Estimates, from a fitted model

Table. ML-estimated total thermal conductivity [W/m·K].
AlLu3Te6 (Cmc2_1, orthorhombic): 0.98
Cu0.68Tl0.3Sb0.06In0.94Te2: 1.06
La4Mn2O21Ti4Tl2: 1.66
N0.06Y0.94I3: 0.95
Ba3HoNdO6: 1.06
Ba2.88Sr0.12Nb2O8: 1.64
AgLaSeTe: 0.85
Ag6Rb4S5: 0.58
Se4WZr: 3.88
Cd2O19Rb2Si8: 1.94
Al2Eu5Sb6: 1.25
ZnSnPSb (I-42d): 3.03
Fe2O4Te: 1.92
CuF2SbSe: 0.94
Pb0.1512Ba0.8568Cu0.984Fe0.005Mn0.003C2O6: 1.86
RuSi2: 16.8
GaGeTe3: 1.04
Ba3BrInS4: 0.88
H2O2Sr: 8.1
Ni4Sb3As3: 27.9
Nd6MgAl4Ge8: 3.32
DyIr4Si: 9.6
GeNb4S4: 3.41
Sc0.68Yb1.32Si2O7 (C2/m, monoclinic): 4.16
Ag14NdRbS14Ta2: 0.262
Mg0.9Sr0.1F2: 6.0
B2C4CuSi2: 24.5
Ag3AsSe4 (Pmn2_1, orthorhombic): 0.357
GeMgP2: 21.5
RbPd2Cl5: 1.26
BiCl2CoS: 0.97
Eu2BaS4 (Pbam): 1.48